ML-DFT-r2SCAN predicts that Li6Ge in R-3m, #166 has a bulk modulus B0 of 23.0 GPa.

ML-r2SCAN with HSE06 band edges predicts that the hydrogen vacancy in CuF·H2O in Cmcm, #63 (remark: further charges may be stable) has an ε(0/−1) − Ev of 1.17 eV.

ML-DFT-HSE06 predicts that O vacancy in Al(SeO3)(OH) in P-1 (remark: further charges may be stable) has an ε(+1/0) − Ev of 2.51 eV.

ML-HSE06 with spin–orbit coupling gives the junction between Hg0.1875Zn0.5Mg0.3125S0.25Te0.75 and In0.125Al0.75Ga0.125As0.0625P0.0625Sb0.875, (001) orientation, at the in-plane lattice constant of ZnTe (remark: this method failed a lab check) a conduction band offset of the second layer with respect to the first layer of 0.53 eV.

ML-DFT-r2SCAN gives the (010) surface plane of PdSi2P3 in Imm2, #44 a γ_surf of 0.87 J/m^2.

ML-DFT-r2SCAN predicts that GaSmBO4 in P2/c, #13 (temperature: 300) has a mean κ_lat at 300 K with no phonon–isotope scattering (r2SCAN phonon BTE) of 3.5 W m-1 K-1.

ML-r2SCAN+rVV10 gives Fm-3m Pt(111) on top of C2/c Li3TaO4(010) (remark: this method failed a lab check) a W_sep of 1.03 J/m^2.

ML-DFT-r2SCAN predicts that Cu2Ni12Mn7 in P-6 has an electrical resistivity at 300 K of 10.6 μΩ-cm.

an ML model of a dielectric-dependent hybrid with spin–orbit coupling gives the junction between PbTi0.5Ge0.5O3 and BiGaO3, (001) orientation, at the in-plane lattice constant of BaTiO3 (remark: this method failed a lab check) a valence band offset of the first layer with respect to the second layer of 0.02 eV.

ML-HSE06 with spin–orbit coupling gives the junction between InAs and GaP, (001) orientation, at the in-plane lattice constant of AlAs0.8125P0.1875 (remark: this method failed a lab check) a valence band offset of the first layer with respect to the second layer of 0.67 eV.

ML-DFT-r2SCAN predicts that amorphous Sb23As7P6Se64 (remark: a learned potential made the glass) has a static relative permittivity of 20.2.

ML-DFT-r2SCAN gives Mn8Sr16O29 in P1, #1 a ΔHf of -2.74 eV/atom.

ML-r2SCAN+rVV10 gives an Al(001) coating on N-terminated Ti3AlN(001) (antiperovskite structure) (remark: this method failed a lab check) a W_sep of 2.33 J/m^2.

ML-DFT-r2SCAN predicts that Co/Si site exchange in CoY3Si3 in C2/m, #12 (charge: 0) has an antisite pair formation energy (nearby sites) of 1.86 eV.

ML-DFT-r2SCAN predicts that the (101) surface plane of Pb2Fe in P4/mmm, #123 has a workfunction of 3.96 eV.

ML-DFT-r2SCAN predicts that the PtSi–4H-SiC(0001) interface has an interfacial energy per unit area (γ_int) of 1.35 J/m^2.